Surrogate-model predictions

| Compound | Symmetry | Case | Method | Remark | Result |
|---|---|---|---|---|---|
| diamond-cubic germanium | - | substitutional Cl neighboring an O interstitial (Cl_{Ge}–O_{i}) | estimated DFT-HSE06 | shallow levels aren't counted | transition level ε(0/+) measured down from the CBM 0.16 eV |
| h-boron nitride | - | B-on-N antisite defect neighboring a F dopant on a N site (B_{N}–F_{N}) | surrogate DFT-HSE06 | shallow levels aren't counted | transition level ε(-/0) measured down from the CBM 1.17 eV |
| cubic Y2O3 | Ia-3 | C on O's site next to Cl on O's site | ML-estimated DFT-HSE06 | shallow levels aren't counted | transition level ε(+/2+) measured down from the CBM 2.84 eV |
| cubic diamond (carbon) | - | substitutional Sn neighboring a N interstitial (Sn_{C}–N_{i}) | ML-predicted DFT-HSE06 | shallow levels aren't counted | transition level ε(0/+) measured down from the CBM 3.32 eV |
| rock-salt magnesium oxide | - | Ti dopant on a Mg site neighboring a C interstitial (Ti_{Mg}–C_{i}) | surrogate DFT-HSE06 | shallow levels aren't counted | transition level ε(0/+) measured down from the CBM 2.68 eV |
| 2H-molybdenum disulfide | - | La dopant on a Mo site neighboring a N interstitial (La_{Mo}–N_{i}) | ML-predicted DFT-HSE06 | shallow levels aren't counted | transition level ε(2-/-) measured down from the CBM 0.07 eV |
| diamond cubic silicon | - | substitutional H neighboring a C interstitial (H_{Si}–C_{i}) | surrogate DFT-HSE06 | shallow levels aren't counted | transition level ε(-/0) measured down from the CBM 0.37 eV |
| 4H-SiC | P63mc | Al on Si's site next to interstitial F | ML-estimated DFT-HSE06 | shallow levels aren't counted | transition level ε(2-/0) measured down from the CBM 1.55 eV |
| α-alumina | - | Ba dopant on an Al site neighboring a C dopant on an Al site (Ba_{Al}–C_{Al}) | ML-estimated DFT-HSE06 | shallow levels aren't counted | transition level ε(4-/3-) measured down from the CBM 1.36 eV |
| tetragonal strontium titanate | I4/mcm | Fe dopant on a Ti site neighboring a Na interstitial (Fe_{Ti}–Na_{i}) | ML-predicted DFT-HSE06 | shallow levels aren't counted | transition level ε(0/+) measured down from the CBM 2.49 eV |
| monoclinic ZrO2 | P21/c | K on Zr's site next to a vacancy of O | ML-DFT-HSE06 | shallow levels aren't counted | transition level ε(3-/2-) measured down from the CBM 0.07 eV |
| alpha-quartz SiO2 | P3221 | interstitial K next to interstitial Na | ML-estimated DFT-HSE06 | shallow levels aren't counted | transition level ε(0/2+) measured down from the CBM 2.65 eV |